Estimates for ideal, clean interfaces

{"formula": "YSi (010) grown on KLaS₂ (0001)", "xc": "ML-estimated r2SCAN+rVV10", "remark": "this method failed a lab check: work of separation", "work of separation [J/m^2]": 0.28}
{"formula": "Pd (111) grown on AuSn (0001)", "xc": "ML-estimated r2SCAN+rVV10", "work of separation [J/m^2]": 2.93}
{"formula": "CoSi (110) grown on cubic ZnS (110)", "xc": "ML-estimated r2SCAN+rVV10", "remark": "this method failed a lab check: work of separation", "work of separation [J/m^2]": 0.93}
{"formula": "Pd(111) on WSi-ended W5Si3(110) (W5Si3 structure)", "xc": "ML-estimated r2SCAN+rVV10", "remark": "this method has passed no lab check, and failed one on pairs that react", "work of separation [J/m^2]": 4.75}
{"formula": "Cu₁₅Si₄ (100) grown on SiO₂ (001) [P4₁2₁2]", "xc": "ML-estimated r2SCAN+rVV10", "remark": "this method failed a lab check: work of separation", "work of separation [J/m^2]": 1.38}
{"formula": "TaC (100) grown on Zr₂Se (100)", "xc": "ML-estimated r2SCAN+rVV10", "work of separation [J/m^2]": 1.4}
{"formula": "HfIr₃ (100) grown on body-centered cubic W (110)", "xc": "ML-estimated r2SCAN+rVV10", "work of separation [J/m^2]": 6.38}
{"formula": "I4/mcm Ta2Si(101) on Pmmn Cu3Ge(001)", "xc": "ML-estimated r2SCAN+rVV10", "work of separation [J/m^2]": 3.54}
{"formula": "CoAl (110)/WSi₂ (110) interface", "xc": "ML-estimated r2SCAN+rVV10", "remark": "this method has passed no lab check, and failed one on pairs that react", "work of separation [J/m^2]": 4.11}
{"formula": "YAg (100) grown on PbS (100)", "xc": "ML-estimated r2SCAN+rVV10", "remark": "this method failed a lab check: work of separation", "work of separation [J/m^2]": 2.13}
{"formula": "NiSi (001) grown on Nb (110)", "xc": "ML-estimated r2SCAN+rVV10", "work of separation [J/m^2]": 4.02}
{"formula": "Sr (111)/CaWO₄ (112) interface", "xc": "ML-estimated r2SCAN+rVV10", "remark": "this method failed a lab check: a work of adhesion's change between two substrates", "work of separation [J/m^2]": 0.91}
{"formula": "PbSe (111) grown on Cs₂PtCl₆ (111)", "xc": "ML-estimated r2SCAN+rVV10", "work of separation [J/m^2]": 0.25}
{"formula": "Cs (110) grown on IrO₂ (100)", "xc": "ML-estimated r2SCAN+rVV10", "work of separation [J/m^2]": 1.93}
{"formula": "Pm-3n Nb3Ge(111) on Fm-3m CdF2(111)", "xc": "ML-estimated r2SCAN+rVV10", "remark": "this method failed a lab check: work of separation", "work of separation [J/m^2]": 1.6}
{"formula": "KPrTe₂ (0001) grown on rhombohedral InSe (0001)", "xc": "ML-estimated r2SCAN+rVV10", "work of separation [J/m^2]": 0.23}
{"formula": "Pm-3m BaZrO3(100) on Fm-3m MgSe(100)", "xc": "ML-estimated r2SCAN+rVV10", "work of separation [J/m^2]": 0.79}
{"formula": "I-42d AgGaSe2(103) on Pnnm RuAs2(010)", "xc": "ML-estimated r2SCAN+rVV10", "work of separation [J/m^2]": 0.95}
{"formula": "Ti₃Se₄ (11-20) grown on tetragonal MoO₂ (100)", "xc": "ML-estimated r2SCAN+rVV10", "work of separation [J/m^2]": 0.81}
{"formula": "I4/mcm W5Si3(101) on P63/mmc Tc(10-11)", "xc": "ML-estimated r2SCAN+rVV10", "work of separation [J/m^2]": 5.28}
{"formula": "Nb₂GaC (0001) grown on trigonal La₂O₃ (0001)", "xc": "ML-estimated r2SCAN+rVV10", "remark": "this method failed a lab check: work of separation", "work of separation [J/m^2]": 2.11}
{"formula": "Ti₅Si₃ (0001) grown on Bi₂Te₂Se (0001)", "xc": "ML-estimated r2SCAN+rVV10", "remark": "this method failed a lab check: work of separation", "work of separation [J/m^2]": 1.94}
{"formula": "NiSi (001) grown on HfH₂ (112)", "xc": "ML-estimated r2SCAN+rVV10", "work of separation [J/m^2]": 3.68}
{"formula": "NbAu₂ (10-11) grown on NbO (100)", "xc": "ML-estimated r2SCAN+rVV10", "work of separation [J/m^2]": 3.54}
{"formula": "AlB₂ (0001) grown on 6H SiC (10-10)", "xc": "ML-estimated r2SCAN+rVV10", "remark": "this method failed a lab check: work of separation", "work of separation [J/m^2]": 3.6}
{"formula": "YIr₂ (100) grown on NbP (001)", "xc": "ML-estimated r2SCAN+rVV10", "work of separation [J/m^2]": 4.14}
{"formula": "ErMg (110) grown on Cs₂SnCl₆ (110)", "xc": "ML-estimated r2SCAN+rVV10", "remark": "this method failed a lab check: work of separation", "work of separation [J/m^2]": 1.73}
{"formula": "HfMo₂ (110) grown on TiB₂ (10-11)", "xc": "ML-estimated r2SCAN+rVV10", "work of separation [J/m^2]": 4.49}
{"formula": "YSe (100) grown on Ba₂PbO₄ (110)", "xc": "ML-estimated r2SCAN+rVV10", "remark": "this method failed a lab check: work of separation", "work of separation [J/m^2]": 2.34}
{"formula": "Si₃Ge (110) [diamond structure (100)] grown on Sr₂Ta₂O₇ (010)", "xc": "ML-estimated r2SCAN+rVV10", "work of separation [J/m^2]": 0.65}
{"formula": "MoO₃ (100) grown on Cu₃TaSe₄ (110)", "xc": "ML-estimated r2SCAN+rVV10", "work of separation [J/m^2]": 0.43}
{"formula": "WC (10-10) grown on V₈N (100)", "xc": "ML-estimated r2SCAN+rVV10", "work of separation [J/m^2]": 6.93}